Output of a DFT surrogate for materials that may not exist (not simulated directly)

KGaOSe (Cc), at 300 K by ML-r2SCAN → CV/V 1.58 MJ/(m³ K)
Ca2GeSe2S2 (Ama2), at 300 K by ML-r²SCAN+rVV10 → CV/V 1.58 MJ/(m³ K)
Ga4Sn2O9 (Imm2), at 300 K by ML-r²SCAN+U → CV/V 2.55 MJ/(m³ K)
Ga2CuNiGeO7 (P-31m), at 300 K by ML-r²SCAN+U → CV/V 3.03 MJ/(m³ K)
Tl5Cu3S3O3 (P63/mmc), at 300 K by ML-r²SCAN+U → CV/V 1.78 MJ/(m³ K)
silver bismuth tungstate (AgBiW2O8) (I-4), at 300 K by ML-r2SCAN → CV/V 2.37 MJ/(m³ K)
NiCoF4 (Cmmm), at 300 K by ML-r²SCAN+U → CV/V 3.07 MJ/(m³ K)
CaNiO3 (P1), at 300 K by ML-r²SCAN+U → CV/V 2.82 MJ/(m³ K)
EuLu4MnO9 (P21), at 300 K by ML-r2SCAN → CV/V 2.59 MJ/(m³ K)
HgCdS2 (Pmc21), at 300 K by ML-r2SCAN → CV/V 1.51 MJ/(m³ K)
Mg2CdBe2Se5 (I-4m2), at 300 K by ML-r²SCAN+rVV10 → CV/V 1.65 MJ/(m³ K)
Sr7Pd(BO3)6 (P21/c), at 300 K by ML-r2SCAN → CV/V 2.19 MJ/(m³ K)
BaZn(CO3)F2 (P63/m), at 300 K by ML-r2SCAN → CV/V 2.43 MJ/(m³ K)
BaLuBS4 (P21/m), at 300 K by ML-r2SCAN → CV/V 1.65 MJ/(m³ K)
RbPbVO4 (P21/m), at 300 K by ML-r2SCAN → CV/V 1.79 MJ/(m³ K)
LuBi2S4Cl (C2/m), at 300 K by ML-r²SCAN+rVV10 → CV/V 1.58 MJ/(m³ K)